A fitted model's guesses for possibly hypothetical materials.

hexagonal ZnO(0001)A/tetragonal Sr4P2O(101) stack; ML-r²SCAN+rVV10 with HSE06 band edges; valence-band offset (film minus the substrate): -1.75 eV
cubic Mg2GeO4(110)/monoclinic InTaO4(010) stack; ML-r²SCAN+rVV10 with HSE06 band edges; valence-band offset (film minus the substrate): -0.09 eV
orthorhombic HfGeTe4(010)/cubic Li2AgSb(100) stack, coincidence cell 2; ML-r²SCAN+rVV10 with HSE06 band edges; valence-band offset (film minus the substrate): -0.86 eV
cubic InP(110)/cubic BaSnO3(100) stack, coincidence cell 2; ML-r²SCAN+rVV10 with HSE06 band edges; valence-band offset (film minus the substrate): 1.94 eV
monoclinic InNbO4(010)/cubic Bi12GeO20(100) stack; ML-r²SCAN+rVV10 with HSE06 band edges; valence-band offset (film minus the substrate): -0.81 eV
cubic CdTe(110)/monoclinic Ca3WO6(001) stack, coincidence cell 4; ML-r²SCAN+rVV10 with HSE06 band edges; valence-band offset (film minus the substrate): 2.38 eV
orthorhombic Ba3GeO(010)/cubic ScF3(110) stack; ML-r²SCAN+rVV10 with HSE06 band edges; valence-band offset (film minus the substrate): 7.03 eV
tetragonal SmSF(001)/trigonal MgBr2(0001) stack, coincidence cell 2; ML-r²SCAN+rVV10 with HSE06 band edges (remark: 4f levels left out); valence-band offset (film minus the substrate): 0.96 eV